{"compound": "InAlTe₃(100) surface", "space_group": "P2₁/c", "system": "from the bulk band edges", "method": "ML-r2SCAN+rVV10", "IP [eV]": 5.4}